Q: What does ML-DFT (r2SCAN) give for a neutral oxygen monovacancy (v$_{\mathrm{O}}$) in AgZnVO$_{4}$ (space group R3, No. 146) (μ_O at the O-rich limit)?
A: The formation energy is 3.85 eV.

Q: What does ML-DFT (r2SCAN) give for a neutral O vacancy in CuIn5O9 (space group P-3) (O-rich)?
A: The formation energy is 1.57 eV.

Q: What does ML-DFT (r2SCAN) give for a neutral bismuth monovacancy (V$_{\mathrm{Bi}}$) in In$_{4}$GeBiPd$_{4}$ (space group P4/mbm, No. 127) (μ_Bi at the Bi-rich limit)?
A: The formation energy is 0.85 eV.

Task: estimate the ML-hybrid DFT (HSE06) result for a neutral oxygen monovacancy (V$_{\mathrm{O}}$) in Ca$_{2}$TiO$_{4}$ (space group Pnma, No. 62) (μ_O at the O-rich limit).
Answer: formation energy 6.40 eV

Q: What does ML-DFT (r2SCAN) give for a neutral silicon monovacancy (V$_{\mathrm{Si}}$) in Ag$_{6}$SiO$_{4}$(SeO$_{4}$) (space group I4$_{1}$/amd, No. 141) (μ_Si at the Si-rich limit)?
A: The formation energy is 11.75 eV.

Q: What does ML-r2SCAN+rVV10 give for a neutral aluminum monovacancy (V$_{\mathrm{Al}}$) in Ca$_{2}$Al$_{2}$Se$_{5}$ (space group R3m, No. 160) (μ_Al at the Al-rich limit)?
A: The formation energy is 3.32 eV.

Q: What does ML-DFT (r2SCAN) give for a neutral nitrogen monovacancy (V$_{\mathrm{N}}$) in MgC$_{2}$N$_{2}$ (space group R$\bar{3}$m, No. 166) (μ_N at the N-rich limit)?
A: The formation energy is 3.40 eV.

Task: estimate the ML-DFT (r2SCAN) result for a neutral O vacancy in BaCu2Ag3O5 (space group P3m1) (O-rich).
Answer: formation energy 1.17 eV

Q: What does ML-r2SCAN+rVV10 give for a neutral S vacancy in K2MnS2 (space group Ibam) (S-rich)?
A: The formation energy is 4.46 eV.

Q: What does ML-DFT (r2SCAN) give for a neutral silicon monovacancy (V$_{\mathrm{Si}}$) in Ba$_{2}$ZnSi$_{2}$ (space group C2/m, No. 12) (μ_Si at the Si-rich limit)?
A: The formation energy is 1.42 eV.

Q: What does ML-DFT (r2SCAN) give for a neutral nitrogen monovacancy (V$_{\mathrm{N}}$) in Na$_{2}$CdIn$_{3}$N$_{2}$ (space group I4mm, No. 107) (μ_N at the N-rich limit)?
A: The formation energy is 0.40 eV.

Q: What does ML-DFT (r2SCAN) give for a neutral hafnium monovacancy (V$_{\mathrm{Hf}}$) in Hf$_{3}$Cu$_{2}$Au (space group P4mm, No. 99) (μ_Hf at the Hf-rich limit)?
A: The formation energy is 2.36 eV.

Task: estimate the ML-DFT (r2SCAN) result for a neutral rhodium monovacancy (V$_{\mathrm{Rh}}$) in BaRh$_{2}$Ga$_{9}$ (space group P6/mmm, No. 191) (μ_Rh at the Rh-rich limit).
Answer: formation energy 2.66 eV

Q: What does ML-DFT (r2SCAN) give for a neutral zirconium monovacancy (V$_{\mathrm{Zr}}$) in Hf$_{2}$Zr (space group Pnnm, No. 58) (μ_Zr at the Zr-rich limit)?
A: The formation energy is 2.86 eV.

Q: What does ML-DFT (r2SCAN) give for a neutral N vacancy in Zr8N5 (space group P-4m2) (N-rich)?
A: The formation energy is 3.48 eV.

Task: estimate the ML-DFT (r2SCAN) result for a neutral cobalt monovacancy (V$_{\mathrm{Co}}$) in Co$_{2}$MnIn (space group Fm$\bar{3}$m, No. 225) (μ_Co at the Co-rich limit).
Answer: formation energy 0.46 eV

Q: What does ML-DFT (r2SCAN) give for a neutral silicon monovacancy (V$_{\mathrm{Si}}$) in Mn$_{5}$GeSi$_{2}$ (space group Amm2, No. 38) (μ_Si at the Si-rich limit)?
A: The formation energy is 2.09 eV.

Q: What does ML-DFT (r2SCAN) give for a neutral oxygen monovacancy (V$_{\mathrm{O}}$) in OsO (space group Pm$\bar{3}$m, No. 221) (μ_O at the O-rich limit)?
A: The formation energy is 3.18 eV.

Task: estimate the ML-DFT (r2SCAN) result for a neutral nickel monovacancy (V$_{\mathrm{Ni}}$) in Si$_{7}$Ni$_{3}$Ir$_{2}$ (space group P4/mmm, No. 123) (μ_Ni at the Ni-rich limit).
Answer: formation energy 1.64 eV

Q: What does ML-DFT (r2SCAN) give for a neutral iron monovacancy (V$_{\mathrm{Fe}}$) in Tm$_{2}$Fe$_{2}$Ir$_{3}$Pd$_{9}$ (space group Fm$\bar{3}$m, No. 225) (μ_Fe at the Fe-rich limit)?
A: The formation energy is 1.43 eV.

Task: estimate the ML-DFT (r2SCAN) result for a neutral O vacancy in Ba4GdPt3O12 (space group C2/m) (O-rich).
Answer: formation energy 1.79 eV

Task: estimate the ML-DFT (r2SCAN) result for a neutral tantalum monovacancy (V$_{\mathrm{Ta}}$) in NaTa$_{3}$O$_{8}$ (space group P2$_{1}$/c, No. 14) (μ_Ta at the Ta-rich limit).
Answer: formation energy 15.35 eV

Task: estimate the ML-r2SCAN+rVV10 result for a neutral aluminum monovacancy (V$_{\mathrm{Al}}$) in GaAl$_{3}$P$_{4}$ (space group P$\bar{4}$3m, No. 215) (μ_Al at the Al-rich limit).
Answer: formation energy 5.45 eV

Q: What does ML-r2SCAN+rVV10 give for a neutral Sb vacancy in MgSb2S4 (space group C2/m) (Sb-rich)?
A: The formation energy is 2.67 eV.

Task: estimate the ML-DFT (r2SCAN) result for a neutral iron monovacancy (V$_{\mathrm{Fe}}$) in CdFe$_{2}$Te$_{4}$ (space group I$\bar{4}$2m, No. 121) (μ_Fe at the Fe-rich limit).
Answer: formation energy 1.27 eV

Q: What does ML-DFT (r2SCAN) give for a neutral oxygen monovacancy (V$_{\mathrm{O}}$) in Ac$_{2}$BiIrO$_{8}$ (space group P1, No. 1) (μ_O at the O-rich limit)?
A: The formation energy is 1.40 eV.

Task: estimate the ML-DFT (r2SCAN) result for a neutral oxygen monovacancy (V$_{\mathrm{O}}$) in Hf$_{3}$SnO$_{2}$(AsO$_{4}$)$_{4}$ (space group Cm, No. 8) (μ_O at the O-rich limit).
Answer: formation energy 2.00 eV

Task: estimate the ML-DFT (r2SCAN) result for a neutral copper monovacancy (V$_{\mathrm{Cu}}$) in CuGa$_{2}$ (space group Immm, No. 71) (μ_Cu at the Cu-rich limit).
Answer: formation energy 0.40 eV

Task: estimate the ML-DFT (r2SCAN) result for a neutral zinc monovacancy (V$_{\mathrm{Zn}}$) in Sr$_{3}$Zn$_{8}$Ni$_{5}$IrAu$_{4}$ (space group P4/mmm, No. 123) (μ_Zn at the Zn-rich limit).
Answer: formation energy 1.26 eV

Task: estimate the ML-DFT (r2SCAN) result for a neutral iridium monovacancy (V$_{\mathrm{Ir}}$) in IrPt$_{2}$Al$_{3}$ (space group P4/mmm, No. 123) (μ_Ir at the Ir-rich limit).
Answer: formation energy 1.05 eV

Q: What does ML-DFT (r2SCAN) give for a neutral arsenic monovacancy (V$_{\mathrm{As}}$) in Sc$_{3}$AsP (space group Pmmn, No. 59) (μ_As at the As-rich limit)?
A: The formation energy is 4.29 eV.

Q: What does ML-DFT (r2SCAN) give for a neutral oxygen monovacancy (v$_{\mathrm{O}}$) in HfV$_{3}$O$_{6}$ (space group R3, No. 146) (μ_O at the O-rich limit)?
A: The formation energy is 6.05 eV.